amorphous 53.2Y2O3-30.3Ta2O5-16.5TiO2 (mol%) | ML-r²SCAN with HSE06's shift (remark: a learned potential made the glass; this method failed a lab check) | RI at 633 nm: 2.067
Li9NO3 in Pm-3m | ML-r2SCAN | Eb (electron polaron): 143 meV